compound, space group, theory, remark, result
(001)-oriented La₃Ni₂Sn₇ surface, Cmmm, ML-r2SCAN, -, surface formation energy 0.86 J/m^2
V₂In₃CuF₁₀, C2, ML-r2SCAN+U, -, bulk modulus B_0 26.8 GPa
Pd solute in Ir at 600 K, -, ML-r2SCAN, -, ΔG_seg (bulk → GB) -0.34 eV
Ga2HfF6, P-3m1, ML-HSE06, -, predicted energy gap 2.36 eV
amorphous W42Nb38Ta20 oxide, -, ML-r2SCAN+rVV10, a learned potential made the glass, density (d) 5.08 g/cm3
SbPoI, C2/m, ML-r2SCAN+rVV10, without LO-TO splitting, maximum zone-center phonon frequency (no LO-TO splitting) 164 cm-1
Rh₃Se₈ contact to ZnSe(001), -, ML-r2SCAN, -, interfacial energy per unit area (γ_int) 0.84 J/m^2
BaCa₁₅V₉O₄₉, P1̄, ML-HSE06, -, predicted energy gap 2.34 eV